Properties predicted by machine learning for real and hypothetical materials (not first-principles results):

ML-DFT-HSE06 run on (110)-oriented barium yttrium tantalate surface [I4/m], from the bulk band edges finished: E_vac − E_CBM = 0.13 eV
ML-DFT-r2SCAN run on CaCe3N4 [P6_3/mmc] finished: second-order elastic constant C12 = 87 GPa